Machine-learning estimates, not calculations

## HfO2 in P21/c, vanadium migration by the interstitial mechanism, monoclinic, charge 0
ML-predicted r2SCAN meta-GGA results
migration barrier: 2.73 eV

## GaAs, N_{i}-Mn_{Ga}
ML-HSE06 hybrid DFT results
remark: shallow levels aren't counted
(+/0) donor level below the conduction band: 1.19 eV